| Compound | Space group | Functional | Result |
|---|---|---|---|
| SnCd2Ca2SbP3 | No. 9 | ML-r2SCAN+rVV10 | vibrational Helmholtz free energy at 1000 K -419 meV per atom |
| Li2Rh4Ca | No. 136 | ML-r²SCAN | formation enthalpy with spin-orbit coupling -0.25 eV per atom |
| HfAsO4Cl | No. 12 | ML-HSE | estimated direct gap Eg,dir with spin-orbit coupling included 5.53 eV |
| RbCsB2Br8 | No. 147 | ML-HSE | estimated direct gap Eg,dir with spin-orbit coupling included 5.91 eV |